Task: estimate the ML-DFT-HSE06 result for the BaWO4 (0 0 1) surface (Pnma) (from the bulk band edges).
Answer: IP 8.2 eV

Q: What does ML-DFT-r2SCAN give for Fr5Sr3PtBi3 (Pmn21)?
A: The clamped-ion permittivity ε_∞ computed with the r2SCAN functional is 8.0.